ML-r2SCAN meta-GGA predicts that CoPd3 (R-3m) (remark: without LO-TO splitting) has an ω_max(Γ) of 233 cm-1.
ML-r2SCAN with HSE06 band edges predicts that potassium replacing barium in BaN₂Zr (P4/nmm) (remark: further charges may be stable) has an E(0/-) - E_VBM of 0.0 eV.
ML-r2SCAN meta-GGA gives glassy (MgO)₀.₅₂₂(SiO₂)₀.₃₆₇(B₂O₃)₀.₁₁₁ (remark: a learned potential made the glass) a static dielectric constant ε0 of 6.7.
ML-HSE06 hybrid DFT gives the (10-10) surface of AlN (P63mc) (from the bulk band edges) an IP of 6.7 eV.